Surrogate-model predictions

alpha-quartz SiO2 in P3221, interstitial vanadium (V, which isn't a vacancy) next to interstitial vanadium (V, which isn't a vacancy); estimated HSE06 hybrid DFT; Eb (positive if bound) for (vanadium(i)–vanadium(i))^- formed from vanadium(i)^- + vanadium(i)^0: 1.45 eV
diamond cubic Si, interstitial Na next to interstitial Na; ML-HSE06; binding energy with pair and constituents neutral: -0.03 eV
2H-MoS2, Zr on the Mo sublattice immediately neighbouring a vacancy on the Mo sublattice; estimated HSE06; binding energy at E_F = the valence band's top: 1.1 eV
monoclinic ZrO2, 1NN complex of Ga at a site normally held by Zr with one Li atom in place of a host Zr atom; ML-HSE06; complex binding energy, Ga_Zr(-1) + Li_Zr(-3) → Ga_Zr–Li_Zr(-4): -0.21 eV
monoclinic HfO2 in P21/c, extra, interstitial hydrogen atom beside iron replacing a hafnium atom; ML-estimated HSE06; binding energy (positive if they attract) (Fe_Hf(0) + H_i(+1) → Fe_Hf–H_i(+1)): 0.32 eV
wurtzite GaN, Fe substituting for Ga and one Cu atom in place of a host Ga atom side by side; ML-estimated HSE06; pair binding energy (Cu_Ga(-2) + Fe_Ga(0) → Cu_Ga–Fe_Ga(-2)): 0.08 eV
SiGe, ordered as zinc blende (the real alloy is random), nitrogen in place of one germanium atom paired with platinum at a silicon site; estimated HSE06; neutral-state association energy: 1.23 eV
BN in F-43m, Ca substituting for B and Ga on the B sublattice on neighbouring sites; surrogate HSE06; association energy for Ca_B(+1) + Ga_B(0) → Ca_B–Ga_B(+1): 0.41 eV
zinc-blende GaP, nearest-neighbor pair of a vacant P site and a vacant P site; surrogate HSE06; binding energy with pair and constituents neutral: 1.45 eV
4H-SiC, N_i interstitial next to interstitial Na; surrogate HSE06; binding energy (Fermi level at the conduction band's bottom): 1.36 eV
rock-salt MgO, B occupying one Mg site and one Zr atom in place of a host Mg atom side by side; surrogate HSE06; stabilization energy of the pair in B_Mg(-2) + Zr_Mg(0) → B_Mg–Zr_Mg(-2): 1.92 eV
Hf0.5Zr0.5O2 in hafnia's polar orthorhombic form, with Hf and Zr in alternate (001) planes, N_O-V_Hf complex; ML-HSE06; neutral complex dissociation energy: 4.79 eV
α-Al2O3, nearest-neighbor pair of an extra, interstitial Cl atom and a C_Al substitution; surrogate HSE06; binding energy (attraction positive) for C_Al(+1) + Cl_i(-1) → C_Al–Cl_i(0): 3.63 eV
wurtzite ZnO, complex of a carbon atom occupying an oxygen site and a Li_Zn substitution; surrogate HSE06; binding energy for all-neutral constituents: 1.58 eV
anatase TiO2 in I41/amd, Mg-on-Ti substitution and P on the O sublattice side by side; ML-HSE06; fixed-charge binding energy for Mg_Ti(-2) + P_O(+5) → Mg_Ti–P_O(+3): 1.71 eV
zinc-blende InP, C_i defect in the first coordination shell of an extra K atom between lattice sites; ML-estimated HSE06; complex binding energy, C_i(+2) + K_i(+1) → C_i–K_i(+3): -0.24 eV
fluorite CeO2, empty O lattice site in the first coordination shell of the Si_Ce substitutional defect; surrogate HSE06; binding energy of the pair in charge state +3: 0.45 eV
rutile SnO2, one Ga atom in place of a host Sn atom with one W atom in place of a host Sn atom as its nearest neighbour; surrogate HSE06; pair binding energy (Ga_Sn(-1) + W_Sn(+1) → Ga_Sn–W_Sn(0)): 0.6 eV
zinc-blende GaAs in F-43m, B_Ga-Y_Ga pair; estimated HSE06; binding energy in the neutral charge state: 0.18 eV
germanium, complex of an As atom occupying a Ge site and a Ta atom occupying a Ge site; ML-predicted HSE06; binding energy for As_Ge(+1) + Ta_Ge(+1) + 2 e⁻ → As_Ge–Ta_Ge(0): 0.37 eV
InGaZnO4 in P2/m, nearest-neighbor pair of Ti replacing a Ga atom and Si replacing a Ga atom, an ordered alloy; ML-HSE06; binding energy with pair and constituents neutral: -0.19 eV
zinc-blende ZnTe, C substituting for Te paired with Nb on the Zn site; estimated HSE06; binding energy (positive if they attract) (C_Te(-2) + Nb_Zn(0) → C_Te–Nb_Zn(-2)): 0.29 eV
hexagonal La2O3, Ti on La's site next to a vacancy of La; ML-estimated HSE06; binding energy, neutral complex from neutral partners: 3.51 eV
zinc-blende AlAs, substitutional Ge on the Al site directly beside H at an interstitial site; ML-HSE06; binding energy at E_F = the conduction band's bottom: 0.68 eV
rhombohedral LaAlO3 in R-3c, nearest-neighbour pair of In substituting for La and the Ta_Al substitutional defect; ML-estimated HSE06; fixed-charge binding energy for In_La(0) + Ta_Al(+2) → In_La–Ta_Al(+2): 0.25 eV
CuAu-I ordered InGaAs2 in P-4m2, W on In's site next to Y on Ga's site, an ordered alloy; estimated HSE06; equilibrium binding energy at the valence band's top: 0.01 eV
β-Ga2O3, As on O's site next to interstitial N; estimated HSE06; binding energy evaluated at the conduction band's bottom: -0.22 eV
bixbyite Y2O3, Te_O substitutional defect and one S atom in place of a host O atom side by side; surrogate HSE06; reaction energy gain for S_O(+4) + Te_O(+2) → S_O–Te_O(+6): -0.33 eV
bixbyite In2O3 in Ia-3, Hf on In's site next to Mn on In's site; estimated HSE06; binding energy (positive if they attract) (Fermi level at the conduction band's bottom): 0.12 eV
2H-WSe2 in P63/mmc, Mo at a site normally held by W in the first coordination shell of C at a site normally held by W; surrogate HSE06; binding energy in the neutral charge state: -0.02 eV
orthorhombic Si2N2O, first-neighbour pair formed by La on the Si sublattice and the Ga-on-N substitution; ML-HSE06; energy lowering upon pairing, Ga_N(-2) + La_Si(-1) → Ga_N–La_Si(-3): -0.8 eV
zinc-blende GaSb, complex of B in place of one Ga atom and Ga on the Sb site; estimated HSE06; binding energy (positive if they attract) (B_Ga(0) + Ga_Sb(-1) → B_Ga–Ga_Sb(-1)): 0.14 eV